Estimates, from a fitted model

Columns: ML-estimated elastic constant C33 [GPa]; ML-estimated highest phonon frequency [wavenumbers]; ML-estimated formation enthalpy [eV/atom]; ML-estimated room-temperature thermal conductivity [W/m·K]
C14 Laves phase CaCd2 = 76, 180, -0.32, 32
Pt2SeO4 = 158, 770, -0.63, 6.0
Gd6SO12 = 242, 880, -3.5, 2.6
aluminum chromium oxide Al3CrO6 = 419, 810, -3.2, 9